Q: What does ML-HSE06 + spin-orbit coupling give for the junction between AlAs$_{0.375}$P$_{0.625}$ and GaP$_{0.75}$Sb$_{0.25}$ on a (001) GaAs substrate (remark: this method failed a lab check)?
A: The hole barrier from AlAs$_{0.375}$P$_{0.625}$ into GaP$_{0.75}$Sb$_{0.25}$ is -0.86 eV.

Task: estimate the ML-DFT-r2SCAN result for the Ag_Cu–Cu_Ag double antisite in CuAg$_{11}$Ga in C2/m (charge: 0).
Answer: formation energy of a pair of neighbouring anti-site defects -0.07 eV

Q: What does ML-DFT-HSE06 give for the (100) surface of BiSc$_{3}$Sr$_{6}$O$_{17}$ in C2/m (from the bulk band edges)?
A: The IP is 6.29 eV.

Task: estimate the ML-DFT-r2SCAN result for CoZn$_{7}$Se$_{8}$ in F-43m.
Answer: shear modulus 29.9 GPa